At the ML-DFT-HSE06 level, a N dopant on an O site in β-AgAlO2 (remark: further charges may be stable) shows an E(0/1-) - E_VBM of 1.84 eV. According to ML-r2SCANh, Sr15MgSn8O32 [P4mm, no. 99] has an estimated band gap of 3.88 eV. At the ML-DFT-HSE06 level, Y2Cu2O5 [Pmmn] shows an estimated band gap of 3.29 eV. According to ML-r2SCAN+rVV10, cubic AlAs (110) grown on tetragonal Ba2SnO4 (001) (remark: this method failed a lab check) has a separation work of 0.68 J/m^2.